Machine-learning estimates, not calculations

alpha-Al2O3, defect pair of substitutional Zr on the Al site and the Co interstitial by ML-estimated DFT-HSE06 => E_bind (Zr_Al^{+} + Co_i^{3+} → (Zr_Al-Co_i)^{4+}, positive if bound) -1.14 eV
ferroelectric orthorhombic HfO2, defect pair of substitutional Sc on the Hf site and substitutional Si on the O site by surrogate DFT-HSE06 => E_bind (Sc_Hf^{-} + Si_O^{0} → (Sc_Hf-Si_O)^{-}, positive if bound) 0.3 eV
monoclinic ZrO2, defect pair of substitutional C on the Zr site and substitutional Ti on the Zr site by ML-predicted DFT-HSE06 => E_bind (C_Zr^{2-} + Ti_Zr^{-} → (C_Zr-Ti_Zr)^{3-}, positive if bound) 0.15 eV
wurtzite BeO, defect pair of substitutional Ta on the Be site and a Be vacancy defect by surrogate DFT-HSE06 => E_bind (neutral pair from neutral constituents, positive if bound) 10.19 eV
4H-SiC, defect pair of substitutional Mg on the C site and substitutional Se on the Si site by surrogate DFT-HSE06 => E_bind (Mg_C^{2-} + Se_Si^{+} → (Mg_C-Se_Si)^{-}, positive if bound) 2.49 eV
h-BN in P6_3/mmc, defect pair of substitutional Ge on the B site and substitutional Sr on the B site by estimated DFT-HSE06 => E_bind (neutral pair from neutral constituents, positive if bound) 2.66 eV
Mg1 O1, defect pair of substitutional Hf on the Mg site and the F interstitial by ML-predicted DFT-HSE06 => E_bind (Hf_Mg^{0} + F_i^{-} → (Hf_Mg-F_i)^{-}, positive if bound) 0.5 eV
bixbyite In2O3, defect pair of substitutional Be on the In site and substitutional N on the O site by surrogate DFT-HSE06 => E_bind (neutral pair from neutral constituents, positive if bound) 1.45 eV
rutile GeO2, defect pair of substitutional As on the O site and the Na interstitial by ML-predicted DFT-HSE06 => E_bind (As_O^{5+} + Na_i^{+} → (As_O-Na_i)^{6+}, positive if bound) -1.16 eV
Ga1 In1 O4 Zn1 in P2/m, defect pair of substitutional Be on the Ga site and substitutional Sr on the Zn site, atomically ordered alloy by estimated DFT-HSE06 => E_bind (Be_Ga^{-} + Sr_Zn^{0} → (Be_Ga-Sr_Zn)^{-}, positive if bound) 0.32 eV
2H-WSe2, defect pair of substitutional F on the Se site and the Na interstitial by ML-estimated DFT-HSE06 => E_bind (F_Se^{-} + Na_i^{+} → (F_Se-Na_i)^{0}, positive if bound) 0.69 eV
zinc-blende GaAs in F-43m, C on Ga's site next to Cu on Ga's site by ML-predicted DFT-HSE06 => E_bind (p-type limit, E_F = E_v, positive if bound) 0.37 eV